However they are worded, all statements below give machine-learned estimates of the named method's results, not calculations or measurements. Some random noise has been added.

Note that the ML-estimated r2SCAN meta-GGA best-site segregation energy (interface minus semiconductor interior) for the W interstitial at the Si(001) face beneath a layer of YSe (remark: an idealized interface) is -0.86 eV.
Density functional theory with ML-estimated r2SCAN meta-GGA puts the segregation energy per dopant atom for the Al_i defect sitting between the Ba (bcc) film and the Si(001) surface (remark: an idealized interface) at -2.85 eV.
Entry for the N_i defect at the Hf (hcp)/Si(001) interface (remark: an idealized interface): ML-estimated r2SCAN meta-GGA segregation energy (dopant energy at the best interface site minus that inside the semiconductor) = -2.3 eV.
The ML-estimated r²SCAN+rVV10 number for the interfacial work of separation (both surfaces relaxed, impurity retained by the one that binds it more strongly) of an interface holding 7.6 O atoms per square nanometre between AgMg(110) and bixbyite-type In2O3(110) (remark: this method failed a lab check: a work of adhesion's change between two substrates) is about 1.1 J m-2.
Modelling the nearest-neighbour pair of an extra Pt atom on the monolayer and a single Li adatom in MoS2 monolayer with ML-estimated HSE06 hybrid DFT, one finds that the defect-pair binding energy (all species neutral, positive for attraction) is 1.8 eV.
Density functional theory with ML-estimated r²SCAN+rVV10 puts the film-substrate work of separation (including relaxation, with the impurity remaining on the surface where it is more stable) for Cd(0001) on Ti2N(110) with O impurities at 8.3e14 cm⁻² between them (remark: this method has passed no lab check, and failed one on pairs that react) at 0.7 J m-2.
Density functional theory with ML-estimated r²SCAN+rVV10 puts the work of separation (relaxed separated slabs minus the joined interface, per unit area, with the impurity on its preferred side) for the Ga(010)/AlF3(10-10) interface after the addition of 1/4 ML of H (remark: this method failed a lab check: a work of adhesion's change between two substrates) at about 0.2 J m-2.
With the ML-estimated HSE06 hybrid DFT functional, the binding energy (positive if they attract) (between neutral defects) for a substitutional silver atom neighboring vanadium at an interstitial site in Si-I works out to 1.98 eV.
For Sc(0001) on TaN-terminated Ta2N(11-21) with H impurities at 1.1e15 cm⁻² trapped beneath the film (remark: this method has passed no lab check, and failed one on pairs that react), the film-substrate work of separation (including relaxation, with the impurity remaining on the surface where it is more stable) expected from ML-estimated r²SCAN+rVV10 is 2.97 J m-2.
Next is the Zr2Ag (relaxed from COD 1509570)/Si(001) heterointerface hosting a single Na interstitial (remark: an idealized interface), where ML-estimated r2SCAN meta-GGA puts the best-site segregation energy (interface minus semiconductor interior) at about -2.0 eV.
As for an interstitial Zn atom held at a complex of one vacancy and three P on adjoining lattice sites in Si, the interstitial trapping energy (energy before capture minus energy after, neutral charge states throughout) with ML-estimated HSE06 hybrid DFT comes out at about 4.8 eV.
